Estimates for ideal, clean interfaces

compound & functional & remark & work of separation [J/m²] \\
\hline
tetragonal Cu$_2$CdSiTe$_4$(001)/cubic sodium chloride (100) & ML-r2SCAN+rVV10 & - & 0.2 \\
CsCl-type TbZn(100)/orthorhombic perovskite sodium magnesium fluoride (010) & ML-r2SCAN+rVV10 & this method failed a lab check: work of separation & 0.9 \\
I41md NbP(101) on P42/mnm MgF2(110) & ML-r2SCAN+rVV10 & this method failed a lab check: work of separation & 0.5 \\
rock-salt thorium monophosphide (100)/α-Pt$_2$Si(100) & ML-r2SCAN+rVV10 & - & 2.2 \\
diniobium carbide (01−11) (anti-CdI2 type) with a sodium(110) overlayer & ML-r2SCAN+rVV10 & this method has passed no lab check, and failed one on pairs that react & 1.2 \\
Pnma SrCaSn(001) on Pnma Sr2Sn(001) & ML-r2SCAN+rVV10 & - & 1.3 \\
rhombohedral scandium chloride (0001)/rhombohedral bismuth selenide (0001) & ML-r2SCAN+rVV10 & - & 0.2 \\
orthorhombic dimolybdenum carbide (101)/rhombohedral HgIn(10-14) & ML-r2SCAN+rVV10 & - & 2.7 \\